Predictions of a model fitted to DFT for known or invented materials

[ML-r2SCAN+U] Cu₅FeRh₆O₁₃ (space group P-1): elastic constant (C44) = 31.9 GPa
[ML-r2SCAN+rVV10 shifted to the HSE06 gap] Ra2H2Te (space group I4/mmm): refractive index at 589 nm (along c) = 2.39
[ML-r2SCAN] La6Cu6O17 (space group P312): vibrational free energy (200 K) = 42.3 meV/atom
[ML-r2SCAN] Mg₁₂Ir₂Pt₂Au (space group P6₃mc): reflectance (550 nm) = 63.8 %